(01-13)-oriented trigonal Hg<sub>2</sub>S surface [P-3m1] by ML-r2SCAN+D4 => work function 4.64 eV
Na(110) on MgWO4(010) (wolframite structure) by ML-r2SCAN+rVV10 (remark: this method failed a lab check) => work of separation 0.57 J/m²
orthorhombic CsLa<sub>2</sub>UB<sub>4</sub>O<sub>12</sub> [Imm2] by ML-r²SCAN => shear modulus 35.2 GPa
LiTi2(AsO4)3 [R-3c], (0001) surface, from the bulk band edges by ML-r²SCAN => ionization potential 7.23 eV
AgGaTe<sub>2</sub> (103) (I-42d) on WO<sub>3</sub> (001) (P4/nmm) by ML-r2SCAN+rVV10 (remark: this method failed a lab check) => work of separation 0.48 J/m²
Sc<sub>0.31</sub>Si<sub>0.28</sub>Y<sub>0.24</sub>Al<sub>0.17</sub>O<sub>0.82</sub>N<sub>0.547</sub> glass by ML-r²SCAN (remark: a learned potential made the glass) => formation energy -2.60 eV/atom
Pm-3m RbAu(110) on R-3m NaTmS2(0001) by ML-r2SCAN+rVV10 with HSE06 band edges (remark: 4f levels left out) => valence offset (film less substrate) 1.94 eV
monoclinic Rb<sub>2</sub>RhF<sub>8</sub> [C2/m] by ML-r²SCAN => predicted band gap 0.64 eV
SrCuN [Pnma] by ML-r2SCAN+rVV10 => formation energy -0.57 eV per atom
orthorhombic CaHgSe<sub>2</sub> [Pmn2<sub>1</sub>] by ML-r2SCAN+rVV10 => shear modulus 12.3 GPa
Ag2Ga2Te3S [C2] by ML-r²SCAN => formation energy -0.38 eV per atom
P4/nmm BaHI(001) on R-3m Sb2Te3(0001), fit 2 by ML-r2SCAN+rVV10 (remark: this method failed a lab check) => work of separation 0.22 J/m²
cubic Sm<sub>4</sub>MgRh [F-43m] by ML-r²SCAN => resistivity at 300 K 238 μΩ cm
hexagonal ZnPdAl<sub>2</sub> [P6/mmm] by ML-r²SCAN => predicted band gap 0.00 eV
Si<sub>0.62</sub>Sr<sub>0.2</sub>Ta<sub>0.13</sub>Ti<sub>0.05</sub>O<sub>1.288</sub>N<sub>0.385</sub> glass by ML-r²SCAN (remark: a learned potential made the glass) => formation energy -2.55 eV/atom
orthorhombic AlNbZr [Fmm2] by ML-GGA-PBEsol => shear modulus 63 GPa